Within ML-r2SCAN+rVV10, bilayer VF4 (remark: this method failed a lab check) is found to have a work of separation of 0.27 J/m².
Within ML-r2SCAN+rVV10, a stack of two CrO2Cl2 monolayers (remark: this method failed a lab check) is found to have a work of separation of 0.19 J/m².